Na₂RhH₅ (Pnma), (1 0 1) facet by ML-r²SCAN => r2SCAN-calculated oxygen adsorption energy ΔE_O 1.25 eV
TaAsO₄ (Pnna), (0 1 0) facet by ML-RPBE => RPBE adsorption energy of O 3.02 eV
MgZnTe₂ (R3m), antisite Zn on the Te sublattice (Zn_Te) by ML-DD-RSH-CAM (remark: further charges may be stable) => acceptor ionization energy (0/-1) 2.20 eV
non-crystalline silicon titanium oxynitride (Ti/(Si+Ti) = 0.12, N/(N+O) = 0.19) by ML-r²SCAN (remark: a learned potential made the glass) => formation energy -2.51 eV atom⁻¹